Machine-learning estimates, not calculations

Formula & Symmetry & Case & Method & Remark & (+2/+1) charge transition level above the VBM [eV] \\
\hline
4H-SiC & P6$_3$mc & Ti-for-Si substitution adjacent to a Se-for-Si substitution & surrogate DFT-HSE06 & shallow levels aren't counted & 1.78 \\